Estimates from a network trained on simulations for real and hypothetical materials (not calculations).

[ML-DFT (r2SCAN)] ScTi2Mn3V2Fe2Pd6 (P4mm): shear modulus of elasticity = 55 GPa
[an ML model of the study of adsorption in HSE06 (starting from r2SCAN's structures)] Ca2WS4 (P21/c), (102) surface: HSE06 adsorption energy of OH = -0.7 eV
[ML-r2SCAN+rVV10] I1 Mn6 Mo1 Pr7 Te13 (R3) (remark: 4f levels left out): predicted E_gap = 0.8 eV
[ML-hybrid DFT (HSE06)] K2 Ni1 Se2 (Ibam): high-frequency dielectric constant = 4.5